{"compound": "potassium iron nickel fluoride K₄FeNiF₉", "space_group": "No. 52", "method": "ML-r2SCAN+U and HSE06", "electronic dielectric constant": 2.11}